Learned estimates of DFT results for real and hypothetical materials (not simulated directly):

| Crystal | Space group | Functional | Remark | Highest zone-center phonon [cm⁻¹] |
|---|---|---|---|---|
| monoclinic Cu2N2O7 | C2/c, #15 | ML-r²SCAN | without LO-TO splitting | 1414 |
| SrNiIrO6 | P-31c | ML-r2SCAN+U | without LO-TO splitting | 712 |